Machine-learning estimates, not calculations

estimated r2SCAN+rVV10 predicts that K(110) on a PdSi(011) substrate (remark: this method has passed no lab check, and failed one on pairs that react) has a work of separation of 1.39 J m-2.

estimated r2SCAN+rVV10 gives CsCl-type PrCd(100)/bcc V(100) a work of separation of 2.84 J m-2.

estimated r2SCAN+rVV10 gives cubic NiMnSb(100)/orthorhombic YGe3(001) a work of separation of 2.61 J m-2.

estimated r2SCAN+rVV10 predicts that rhombohedral MoB2(10-11)/monoclinic CoGe(110) has a work of separation of 4.31 J m-2.

estimated r2SCAN+rVV10 gives B2 YAg(110)/cubic InSb(110) (remark: this method failed a lab check: work of separation) a work of separation of 1.65 J m-2.

estimated r2SCAN+rVV10 gives CsCl-type TbZn(110)/hexagonal NiAs(10-11) a work of separation of 2.92 J m-2.

estimated r2SCAN+rVV10 gives rhombohedral BaSiF6(10-10)/tetragonal K2PtCl4(001) a work of separation of 0.46 J m-2.

estimated r2SCAN+rVV10 predicts that hexagonal SrIn2P2(0001)/monoclinic TiS3(101) has a work of separation of 1.1 J m-2.

estimated r2SCAN+rVV10 gives hexagonal Ta2AlC(0001)/C15 YRh2(111) a work of separation of 4.13 J m-2.

estimated r2SCAN+rVV10 gives fcc Pb(111)/antifluorite Mg2Si(110) (remark: this method failed a lab check: work of separation) a work of separation of 1.01 J m-2.

estimated r2SCAN+rVV10 gives CsCl-type HoHg(110)/rhombohedral Bi2Se3(0001) (remark: this method failed a lab check: work of separation) a work of separation of 1.62 J m-2.

estimated r2SCAN+rVV10 gives fcc Cu(100)/η′-Cu6Sn5(001) a work of separation of 2.58 J m-2.

estimated r2SCAN+rVV10 predicts that B2 PrMg(100)/cubic TaIr3(111) has a work of separation of 3.49 J m-2.

estimated r2SCAN+rVV10 gives cubic BaO(100)/rhombohedral Ba2BiSbO6(10-14) a work of separation of 0.58 J m-2.

estimated r2SCAN+rVV10 gives MAX-phase Ti2AlN(0001)/cubic Cs2GeF6(111) (remark: this method failed a lab check: work of separation) a work of separation of 0.58 J m-2.

estimated r2SCAN+rVV10 predicts that P63/mmc Nb2AlC(0001) on P-43m Cu3TaSe4(100) (remark: this method failed a lab check: work of separation) has a work of separation of 2.26 J m-2.

estimated r2SCAN+rVV10 gives cubic ScPt3(111)/rhombohedral MoS2(0001) (remark: this method failed a lab check: work of separation) a work of separation of 1.33 J m-2.

estimated r2SCAN+rVV10 gives C2/m Pt3Si(10-1) on Fm-3m K2Te(110) (remark: this method failed a lab check: work of separation) a work of separation of 1.03 J m-2.

estimated r2SCAN+rVV10 predicts that hexagonal TaSi2(0001)/hexagonal NbSe2(0001) has a work of separation of 1.39 J m-2.

estimated r2SCAN+rVV10 predicts that P63/mmc Ti2AlC(0001) on Pm-3m ZrRh3(100) has a work of separation of 5.7 J m-2.

estimated r2SCAN+rVV10 predicts that cubic CoAl(110)/monoclinic TaSb2(10-1) has a work of separation of 1.78 J m-2.

estimated r2SCAN+rVV10 predicts that chalcopyrite AgGaTe2(101)/orthorhombic BaZnF4(110) has a work of separation of 0.46 J m-2.

estimated r2SCAN+rVV10 gives hexagonal ScB2(10-11)/WC-type MoP(0001) a work of separation of 4.36 J m-2.

estimated r2SCAN+rVV10 predicts that fcc Cu(110)/tetragonal AgInSe2(110) (remark: this method failed a lab check: work of separation) has a work of separation of 1.62 J m-2.